Estimates for ideal, clean interfaces

Q: What does surrogate r²SCAN+rVV10 give for rhombohedral Bi₃Se₄(0001)/orthorhombic Ni₃B(010)?
A: The work of separation is 2.31 J/m².

Task: estimate the surrogate r²SCAN+rVV10 result for tetragonal TiAl₃(001)/tetragonal Pd₄S(100).
Answer: work of separation 4.86 J/m²

Q: What does surrogate r²SCAN+rVV10 give for Im-3m Ra(110) on Pm-3m TbHg(111)?
A: The work of separation is 1.26 J/m².

Task: estimate the surrogate r²SCAN+rVV10 result for the HfSi(111) (FeB type)/RuAl(110) interface (remark: this method has passed no lab check, and failed one on pairs that react).
Answer: work of separation 3.67 J/m²

Task: estimate the surrogate r²SCAN+rVV10 result for tetragonal BaTe₃(100)/trigonal SrMg₂As₂(0001).
Answer: work of separation 0.64 J/m²

Q: What does surrogate r²SCAN+rVV10 give for hexagonal Hf₂S(0001)/cubic CdS(110) (remark: this method failed a lab check: work of separation)?
A: The work of separation is 2.85 J/m².

Q: What does surrogate r²SCAN+rVV10 give for cubic LaH₂(111)/orthorhombic Fe₃C(110)?
A: The work of separation is 1.81 J/m².

Q: What does surrogate r²SCAN+rVV10 give for Pmn21 WTe2(001) on I41/amd ThSiO4(100) (remark: this method failed a lab check: work of separation)?
A: The work of separation is 0.38 J/m².

Q: What does surrogate r²SCAN+rVV10 give for hexagonal VP(101̄0)/kesterite Cu₂ZnGeTe₄(001) (remark: this method failed a lab check: work of separation)?
A: The work of separation is 1.13 J/m².

Task: estimate the surrogate r²SCAN+rVV10 result for cubic CsAu(110)/trigonal BaZnO₂(101̄2).
Answer: work of separation 0.77 J/m²

Q: What does surrogate r²SCAN+rVV10 give for the HfGeO₄(112) (scheelite type)/Sr(001) interface (remark: this method failed a lab check: a work of adhesion's change between two substrates)?
A: The work of separation is 2.36 J/m².

Task: estimate the surrogate r²SCAN+rVV10 result for delafossite PtCoO₂(0001)/trigonal GeO₂(011̄1) (remark: this method failed a lab check: work of separation).
Answer: work of separation 3.99 J/m²